Task: estimate the ML-HSE06 on a learned potential's paths result for Cu vacancy diffusion in CuHgFeS3 (space group C2) (ion charge: 2, path: the easiest).
Answer: migration energy ΔE_m 0.96 eV

Q: What does ML-r2SCAN+rVV10 give for Ti2SbTe (space group P-6m2)?
A: The Drude plasma frequency is 2.29 eV.

Task: estimate the ML-r2SCAN result for FrHTeOF4 (space group P21).
Answer: bulk modulus B_0 16.0 GPa

Q: What does ML-r2SCAN+rVV10 give for the Y8PtGe3Te4 (0001) surface (space group R-3m)?
A: The workfunction is 4.61 eV.